Surrogate-model predictions

cubic Rb$_{2}$O (111) covered by hexagonal SrPd$_{5}$ (0001) / surrogate r²SCAN+rVV10 (remark: this method failed a lab check: work of separation) / work of separation 0.74 J/m²
tetragonal Sr$_{2}$TiO$_{4}$ (001) covered by cubic Na$_{2}$S (110) / surrogate r²SCAN+rVV10 / work of separation 0.59 J/m²
cubic TiRu (111) covered by fcc Cu (100) / surrogate r²SCAN+rVV10 / work of separation 3.55 J/m²
cubic GaAs (111)B covered by hexagonal Mg (0001) / surrogate r²SCAN+rVV10 (remark: this method failed a lab check: work of separation) / work of separation 1.28 J/m²
cubic ZrRu (111) covered by hexagonal Co (0001) / surrogate r²SCAN+rVV10 / work of separation 3.89 J/m²
monoclinic BaBiO$_{3}$ (010) covered by cubic CoO (100) / surrogate r²SCAN+rVV10 / work of separation 1.2 J/m²
orthorhombic Ca$_{2}$Ge (001) covered by face-centered cubic Rh (111) / surrogate r²SCAN+rVV10 (remark: this method failed a lab check: work of separation) / work of separation 2.68 J/m²
rhombohedral KSmS$_{2}$ (0001) covered by tetragonal KInTe$_{2}$ (100) / surrogate r²SCAN+rVV10 / work of separation 0.26 J/m²
cubic RbCl (100) covered by ferroelectric orthorhombic HfO$_{2}$ (100) / surrogate r²SCAN+rVV10 / work of separation 0.47 J/m²
Mg (0001)/YAlO$_{3}$ (100) interface / surrogate r²SCAN+rVV10 (remark: this method failed a lab check: a work of adhesion's change between two substrates) / work of separation 1.04 J/m²
hexagonal NbSe$_{2}$ (0001) covered by body-centered cubic Li (100) / surrogate r²SCAN+rVV10 / work of separation 2.19 J/m²
orthorhombic Ag$_{3}$PS$_{4}$ (100) covered by tetragonal AlGaAs$_{2}$ (100) [zincblende (110)] / surrogate r²SCAN+rVV10 / work of separation 0.56 J/m²
trigonal SrZn$_{2}$P$_{2}$ (0001) covered by trigonal Ta$_{2}$C (0001) / surrogate r²SCAN+rVV10 (remark: this method failed a lab check: work of separation) / work of separation 2.62 J/m²
I4/mcm W2B(001) on Fm-3m CeO2(110) / surrogate r²SCAN+rVV10 (remark: this method failed a lab check: work of separation) / work of separation 2.73 J/m²
Ru (0001)/CaMoO$_{4}$ (001) interface / surrogate r²SCAN+rVV10 (remark: this method failed a lab check: a work of adhesion's change between two substrates) / work of separation 1.07 J/m²
AgMg(110) on V2O5(001) (shcherbinaite structure) / surrogate r²SCAN+rVV10 (remark: this method failed a lab check: a work of adhesion's change between two substrates) / work of separation 2.02 J/m²
cubic RbBr (100) covered by face-centered cubic Al (100) / surrogate r²SCAN+rVV10 (remark: this method failed a lab check: work of separation) / work of separation 0.24 J/m²
hexagonal NbN (10$\bar{1}$0) covered by cubic TiC (100) / surrogate r²SCAN+rVV10 / work of separation 1.19 J/m²
orthorhombic BaCl$_{2}$ (001) covered by zircon-type NbBO$_{4}$ (110) / surrogate r²SCAN+rVV10 / work of separation 0.35 J/m²
orthorhombic NiSi (111) covered by cubic TiRu (100) / surrogate r²SCAN+rVV10 / work of separation 4.6 J/m²
C2/m Ni3Sn4(100) on Immm K2PtS2(001) / surrogate r²SCAN+rVV10 (remark: this method failed a lab check: work of separation) / work of separation 0.43 J/m²
Mn5Si3-type Y$_{5}$Si$_{3}$ (10$\bar{1}$0) covered by tetragonal Sr$_{2}$Nb$_{5}$O$_{9}$ (001) / surrogate r²SCAN+rVV10 / work of separation 2.24 J/m²
α-Bi$_{2}$Ti$_{4}$O$_{11}$ (201) covered by cubic Yb (111) / surrogate r²SCAN+rVV10 (remark: this method failed a lab check: work of separation) / work of separation 2.36 J/m²
rhombohedral Bi (0001) covered by cubic ScAl$_{3}$ (111) / surrogate r²SCAN+rVV10 / work of separation 0.81 J/m²